Estimated by a model fitted to DFT

crystal; symmetry; case; theory; result
β-carborundum; -; S-Cl pair (S_C–Cl_C); surrogate HSE06; pairing energy (neutral defects, positive = bound) 0 eV
HfO2; Pca21; K on Hf's site next to S on O's site; ML-HSE06; pairing energy (K_Hf′′′ + S_O^•• -> (K_Hf–S_O)′, positive = bound) 2.34 eV
elemental silicon; -; Sc-Sc pair (Sc_Si–Sc_Si); ML-predicted HSE06; pairing energy (n-type limit, EF = Ec, positive = bound) -0.21 eV
alpha-aluminum(III) oxide; R-3c; P-Be pair (P_O–Be_Al); ML-predicted HSE06; pairing energy (p-type limit, EF = Ev, positive = bound) 3.03 eV